La2Co3Cu2Rh17 [No. 62] / ML-r²SCAN / resistivity times mean free path along best axis: 12 ×10⁻¹⁶ Ω m²
Zn2In3Co6 [C2/m] / ML-r²SCAN / states at Fermi level: 0.49 per eV per atom
K2SrI4 [No. 70] / ML-r2SCAN+rVV10 / estimated least direct gap with spin-orbit coupling: 4.2 eV
Mo2Zn2Al7 [No. 2] / ML-r²SCAN / cohesive energy: 3.7 eV/atom